Machine-learned estimates follow: all values approximate what the named method would give, and none is a calculation or measurement. Some random noise has been added.

Evaluating the pair dissociation energy (energy needed to split the neutral pair into isolated neutral defects) for the Ni interstitial adjacent to interstitial Mn in silicon with surrogate HSE06 gives about 0.97 eV.
For substitutional In on the Si site at the amorphous Mg0.8Al0.2O1.1/Si(001) interface (remark: an idealized interface; a learned potential made the glass), we find the surrogate r2SCAN minimum segregation energy (interface minus semiconductor interior, at the most favourable site) to be about 0.0 eV.
Going by surrogate r2SCAN+rVV10, the work of separation (relaxed, with the impurity staying on whichever surface gives the lower energy) for an overlayer of CuPd(110) on YVO4(100) (zircon structure) with S impurities at 1.1e15 cm⁻² at the buried interface (remark: this method failed a lab check: a work of adhesion's change between two substrates) should be 0.4 J/m2.
Our surrogate HSE06 estimate of the binding energy (separated minus paired, all defects neutral) for the 1NN complex of an extra Ru atom between lattice sites with Li on the Hf sublattice in polar orthorhombic HfO2 is 6.1 eV.
For the first-neighbour pair formed by a single W interstitial and substitutional vanadium on the Zn site in zinc-blende ZnS (remark: all defects neutral), the surrogate HSE06 defect-defect binding energy is 2.15 eV.
When the Mo(110)/TaN-ended ε-Fe2N-type Ta2N(10-11) stack with 12.0 atoms of C per square nanometre between the layers (remark: this method has passed no lab check, and failed one on pairs that react) is treated with surrogate r2SCAN+rVV10, the relaxed work of separation (cost per unit area of detaching the film, with the impurity on the more favourable face) is 3.5 J/m².
In surrogate HSE06, the pair stabilization energy (energy saved by combining two neutral defects into a neutral complex) associated with Se on the O sublattice next to a single Al atom replacing Zr in HfZrO4 (Pc) is 2.00 eV.
If you need the bulk-to-interface transfer energy (dopant energy at the best interface site minus that in the semiconductor) for one N atom in place of a host Si atom at the boundary between Si(110) and a film of NiGe (remark: an idealized interface), surrogate r2SCAN gives -2.0 eV.
The value we adopt for the surrogate HSE06 binding energy (separated minus paired, all defects neutral) of Pt at an interstitial site as a nearest neighbour of a single Li interstitial in α-quartz SiO2 is 1.7 eV.
Estimated segregation energy per dopant atom for the Pt interstitial at the ZrCu5 (relaxed from COD 1524372)/Si(111) interface (remark: an idealized interface) (surrogate r2SCAN): about -3.35 eV.
Surrogate r2SCAN puts the segregation energy (minimum dopant energy over interface sites minus its energy within the semiconductor) for BaGe on Si(001) with Te occupying one Si site at the interface (remark: an idealized interface) at -2.16 eV.
Method: surrogate r2SCAN; property: segregation energy (final minus initial energy as the dopant leaves the semiconductor interior for the best interface site); structure: an extra B atom between lattice sites at the boundary between Si(001) and a film of Na (bcc) (remark: an idealized interface); value: -2.2 eV.
What does surrogate r2SCAN give for the bulk-to-interface segregation energy of substitutional Ga on the Si site at the Si(001) face beneath a layer of Cr (remark: an idealized interface)? -0.9 eV.
We consider substitutional B in the interfacial region of CaGe/Ge(001) (remark: an idealized interface), for which the surrogate r2SCAN segregation energy per atom (most stable interface position minus a position inside the semiconductor) is about 0.17 eV.
As for CuZn(110)/Zr-ended 211 MAX-type Zr2SnC(0001) with 13.3 atoms/nm² of F between film and substrate (remark: not checked against measurements), the interfacial work of separation with surrogate r2SCAN comes out at 0.1 J/m².
In the surrogate r2SCAN description of the C_Si substitutional defect at the Si(001) face beneath a layer of TiAl2 (remark: an idealized interface), the segregation energy (best interface site versus semiconductor bulk, negative values favour pile-up) is -0.5 eV.
The surrogate HSE06 prediction for the binding energy of the nearest-neighbour configuration of the Ru_i defect and an interstitial S atom in SiGe (remark: all defects neutral) is 0.6 eV.
